# Estimates from a network trained on simulations (not simulated directly)

I-42d CuAlTe2(110) on F-43m InAs(100) was studied in ML-r²SCAN+rVV10, where its interface dipole equals 0.05 eV.

hexagonal Al5C3N(0001) with a tetragonal Ni3P(110) overlayer was studied in ML-r²SCAN+rVV10, where its interface dipole equals 1.33 eV.

hexagonal InGaO3(0001) with a tetragonal La2O2Te(101) overlayer was studied in ML-r²SCAN+rVV10, where its interface dipole equals -1.34 eV.

Within ML-r²SCAN+rVV10, F-43m TmNiSb(110) on R-3m Al4C3(0001) is found to have an interface dipole of 0.60 eV.

orthorhombic CsS(101) with an orthorhombic Sr2GeSe4(010) overlayer was studied in ML-r²SCAN+rVV10, where its interface dipole equals 1.45 eV.

Within ML-r²SCAN+rVV10, Fm-3m Cu(111) on P42/nmc ZrO2(100) is found to have an interface dipole of 1.51 eV.

cubic BP(110) with a hexagonal Ti(10-11) overlayer was studied in ML-r²SCAN+rVV10, where its interface dipole equals -1.16 eV.

cubic CdTe(110) with a rhombohedral GaF3(10-14) overlayer was studied in ML-r²SCAN+rVV10, where its interface dipole equals 2.30 eV.

hexagonal BaAl2O4(10-10) with a tetragonal ZnSb2O6(100) overlayer, fit 2 was studied in ML-r²SCAN+rVV10, where its interface dipole equals 1.23 eV.

tetragonal Cu2CdSiTe4(110) with a cubic Pt(111) overlayer was studied in ML-r²SCAN+rVV10, where its interface dipole equals 0.94 eV.

Within ML-r²SCAN+rVV10, I4/mmm Hf3Te2(001) on Pbcn AlTaO4(010) is found to have an interface dipole of -0.57 eV.

Within ML-r²SCAN+rVV10, rhombohedral AgInO2(01-12) with a cubic Ag(110) overlayer is found to have an interface dipole of -0.45 eV.

Within ML-r²SCAN+rVV10, Pm-3m TiRu(111) on R-3c Ga2O3(0001) is found to have an interface dipole of 0.05 eV.

cubic AlSb(110) with a cubic Ag(100) overlayer was studied in ML-r²SCAN+rVV10, where its interface dipole equals -0.26 eV.

cubic SrTiO3(110) with a hexagonal YCuO2(11-22) overlayer, fit 3 was studied in ML-r²SCAN+rVV10, where its interface dipole equals -0.30 eV.

Within ML-r²SCAN+rVV10, monoclinic Ba2ZnO3(010) with a cubic Ag(100) overlayer is found to have an interface dipole of 1.86 eV.